Machine-learning estimates, not calculations

formula; space group; system; functional; remark; ε(+1/-1) − E_V [eV]
monoclinic HfO2; P21/c; nearest-neighbor pair of interstitial H and interstitial C; estimated HSE06; shallow levels aren't counted; 3.12